Estimates, from a fitted model

Each compound, then its ML-estimated highest phonon frequency [cm-1]
Ti₀.₇Si₀.₃O₂: 1022
Ni₀.₉Co₀.₁S: 371
Co₃Ge₂S₂: 411
K₃BSb₂: 866
CsRhC₂: 1820
AlNiP₂Se₆: 522
Ba₆Cs₂LiMnC₆ (Fm3̄m): 966
Sr2LaNbO6: 745